formula, space group, case, functional, defect formation energy [eV]
Ge15RuTe8Se8, R3m, "neutral vacant tellurium site (VTe), Te-rich regime", ML-r²SCAN+rVV10, 1.6
CdGeP2 (cadmium germanium phosphide), I-42d, "neutral vacant phosphorus site (VP), P-rich regime", ML-r²SCAN+rVV10, 2.1